Machine-learning estimates, not calculations

ML-predicted r2SCAN+rVV10 gives the β-Ta2N(11-2-1)/orthorhombic Cu2GeTe3(121) interface an interfacial work of separation of 2.7 J m-2.

ML-predicted r2SCAN+rVV10 gives Pm-3m LaPd3(111) on P6/mmm FeSn(0001) an interfacial work of separation of 2.5 J m-2.

ML-predicted r2SCAN+rVV10 gives the cubic Li2S(110)/cubic MgAl2O4(110) interface an interfacial work of separation of 1.3 J m-2.

ML-predicted r2SCAN+rVV10 predicts that the face-centered cubic Pd(111)/cubic BaO(100) interface (remark: this method failed a lab check: work of separation) has an interfacial work of separation of 1.1 J m-2.

ML-predicted r2SCAN+rVV10 predicts that the orthorhombic YSi(010)/trigonal HfTe2(0001) interface has an interfacial work of separation of 1.2 J m-2.

ML-predicted r2SCAN+rVV10 predicts that Pm-3m HoTl(110) on C2/m Pt3Si(11-1) has an interfacial work of separation of 3.4 J m-2.

ML-predicted r2SCAN+rVV10 predicts that Fm-3m Pt(111) on Pbca ZnAs(010) (remark: this method failed a lab check: work of separation) has an interfacial work of separation of 2.7 J m-2.

ML-predicted r2SCAN+rVV10 gives the orthorhombic Ni3B(001)/cubic C(111) interface (remark: this method failed a lab check: work of separation) an interfacial work of separation of 5.3 J m-2.

ML-predicted r2SCAN+rVV10 predicts that the CsCl-type TiRe(110)/half-Heusler TaRuSb(110) interface (remark: this method failed a lab check: work of separation) has an interfacial work of separation of 5.1 J m-2.

ML-predicted r2SCAN+rVV10 predicts that the tetragonal CuInSe2(101)/trigonal SrMg2As2(10-11) interface has an interfacial work of separation of 0.6 J m-2.

ML-predicted r2SCAN+rVV10 gives Pnma Pt3Ge2(100) on Cmce Ga(100) an interfacial work of separation of 2.7 J m-2.

ML-predicted r2SCAN+rVV10 gives the tetragonal Nb4N5(100)/tetragonal Sr4As2O(101) interface (remark: this method failed a lab check: work of separation) an interfacial work of separation of 1.2 J m-2.

ML-predicted r2SCAN+rVV10 predicts that the anti-ThCr2Si2-type Gd2BiO2(103)/tetragonal TaP(001) interface has an interfacial work of separation of 2.9 J m-2.

ML-predicted r2SCAN+rVV10 gives the TiAl-terminated antiperovskite-structured Ti3AlC(001)–Ag(001) interface (remark: this method has passed no lab check, and failed one on pairs that react) an interfacial work of separation of 2.3 J m-2.

ML-predicted r2SCAN+rVV10 gives Pm-3m CsCl(110) on I4mm Pb2ZrTiO6(100) [perovskite (110)] an interfacial work of separation of 0.5 J m-2.

ML-predicted r2SCAN+rVV10 gives the trigonal PtSe2(0001)/A15 Nb3Te(111) interface an interfacial work of separation of 2.3 J m-2.